Estimated by a model fitted to DFT

estimated r2SCAN+rVV10 predicts that the Li2SiO3 (100)–Co (0001) interface (remark: this method failed a lab check: a work of adhesion's change between two substrates) has an interfacial cleavage energy of 0.55 J/m2.
estimated r2SCAN+rVV10 gives SnSe2 (0001) grown on GaSe (0001) (P6_3/mmc) a work of separation (WoS) of 0.29 J/m2.
estimated r2SCAN+rVV10 predicts that Ni3Ge (110) grown on TaO2 (100) has a work of separation (WoS) of 2.11 J/m2.
estimated r2SCAN+rVV10 predicts that Bi2Ru2O7 (111) grown on Fe3Al2Si4 (001) has a work of separation (WoS) of 3.19 J/m2.
estimated r2SCAN+rVV10 gives Fm-3m ScAs(100) on Pm-3m FeNi3(100) a work of separation (WoS) of 2.8 J/m2.
estimated r2SCAN+rVV10 gives La2O2S (01-11) grown on ZnF2 (100) a work of separation (WoS) of 0.83 J/m2.
estimated r2SCAN+rVV10 gives BaPd (010) grown on hexagonal Co (0001) a work of separation (WoS) of 1.67 J/m2.
estimated r2SCAN+rVV10 predicts that Nb2C (100) grown on KI (110) (remark: this method failed a lab check: work of separation) has a work of separation (WoS) of 0.87 J/m2.
estimated r2SCAN+rVV10 predicts that P42/mcm AgTaF6(110) on I41/amd ScVO4(101) has a work of separation (WoS) of 0.55 J/m2.
estimated r2SCAN+rVV10 predicts that CoAl (110) grown on WSe2 (0001) (remark: this method failed a lab check: work of separation) has a work of separation (WoS) of 0.88 J/m2.
estimated r2SCAN+rVV10 gives the RuO2 (110)–AgMg (110) interface (remark: this method has passed no lab check, and failed one on pairs that react) an interfacial cleavage energy of 2.69 J/m2.
estimated r2SCAN+rVV10 gives PdAs2 (110) grown on ScB2 (11-20) a work of separation (WoS) of 2.37 J/m2.